Values estimated by a neural network for known or invented materials (not first-principles results):

Q: What does ML-r2SCAN+rVV10 shifted to the HSE06 gap give for LaAu3S3 (space group Fddd)?
A: The refractive index at 589 nm is 3.10.

Q: What does ML-r2SCAN+U shifted to the HSE06 gap give for CoSc2F9 (space group C2/m)?
A: The refractive index at 589 nm is 1.53.

Task: estimate the ML-r2SCAN shifted to the HSE06 gap result for K3Li2InO4 (space group P21/c).
Answer: refractive index at 589 nm 1.75

Task: estimate the ML-r2SCAN+rVV10 shifted to the HSE06 gap result for TeS2O8 (space group P-1).
Answer: refractive index at 589 nm 1.90

Q: What does ML-r2SCAN shifted to the HSE06 gap + SOC give for K6La3Bi3Mo3Se2S16 (space group P-1)?
A: The refractive index at 589 nm is 2.89.

Q: What does ML-r2SCAN shifted to the HSE06 gap + SOC give for bismuth oxychloride (space group P4/nmm)?
A: The refractive index at 589 nm is 2.52.

Q: What does ML-r2SCAN+rVV10 shifted to the HSE06 gap give for CsBaInCl6 (space group P312)?
A: The refractive index at 589 nm is 1.64.

Q: What does ML-r2SCAN+rVV10 shifted to the HSE06 gap give for LiSrPrCl6 (space group P-31c)?
A: The refractive index at 589 nm is 1.73.